Surrogate-model predictions for real and hypothetical materials (not calculations)

When Cs2SiSnW2O8(AsO4)2 in Pm is calculated with ML-r²SCAN, the high-frequency dielectric constant ε∞ (r2SCAN) is 3.03. We ran ML-r2SCAN+U and HSE06 on BaCaCo2O6 in Cc and found that its electronic part of the relative permittivity (εel) is 5.58. We ran ML-r²SCAN on Cs₂SmReN₄ in P2₁/m and found that its high-frequency dielectric constant ε∞ (r2SCAN) is 4.63. We ran ML-B3LYP on La2ScN3 in P-3m1 and found that its electronic part of the relative permittivity (εel) is 9.3. We ran ML-HSE06 on Bi2S3 in Cm and found that its electronic part of the relative permittivity (εel) is 10.6. When Li₅PS₄Cl₂ in Amm2 is calculated with ML-r²SCAN, the electronic part of the relative permittivity (εel) is 3.30. We ran ML-HSE06, on the structure from r2SCAN on Ti₂SnSe₆ in Pbcn and found that its optical dielectric constant ε∞ calculated with HSE06 is 13.1. We ran ML-r2SCANh on Ba₂NdBiO₆ in C2/m and found that its electronic part of the relative permittivity (εel) is 4.22. We ran ML-HSE06 on CaMg₂Ti₂O₇ in Imm2 and found that its electronic part of the relative permittivity (εel) is 4.21. When Ge₃S₅ in P6₃/mcm is calculated with ML-HSE06, the electronic part of the relative permittivity (εel) is 5.32. We ran ML-HSE06 on Mg3TeS2 in P-3m1 and found that its electronic part of the relative permittivity (εel) is 5.99. When LiMgAlF₆ in P4₂nm is calculated with ML-r²SCAN, the high-frequency dielectric constant ε∞ (r2SCAN) is 1.97.